PH4MgN3 (space group P21/c) by ML-HSE06 hybrid DFT → normal-incidence reflectance below the band gap 0.067
CdV2O6 (space group C2/m) by ML-r2SCAN meta-GGA → normal-incidence reflectance below the band gap 0.15
Ge2Se3S (space group C2) by ML-r2SCAN and r2SCAN+rVV10 → normal-incidence reflectance below the band gap 0.19
NbAs3O10 (space group C2) by ML-HSE06 hybrid DFT → normal-incidence reflectance below the band gap 0.09
Ca3Y2Ti3Tl2O13 (space group Pnma) by ML-r2SCAN meta-GGA → normal-incidence reflectance below the band gap 0.14
AgHgPS4 (space group Pc) by ML-HSE06 hybrid DFT → normal-incidence reflectance below the band gap 0.17
MgBrCl (space group Pnma) by ML-r2SCAN and r2SCAN+rVV10 → normal-incidence reflectance below the band gap 0.08
K3Ta9VO26 (space group Ibam) by ML-HSE06 hybrid DFT → normal-incidence reflectance below the band gap 0.12
Ca4AsPO (space group I4mm) by ML-HSE06 hybrid DFT → normal-incidence reflectance below the band gap 0.19
Ca2NiWO6 (space group Fm-3m) by ML-HSE06 hybrid DFT → normal-incidence reflectance below the band gap 0.12
KCuHfSe3 (space group Cmcm) by ML-r2SCAN meta-GGA → normal-incidence reflectance below the band gap 0.22
Pb25NbO40 (space group P23) by ML-HSE06 hybrid DFT → normal-incidence reflectance below the band gap 0.18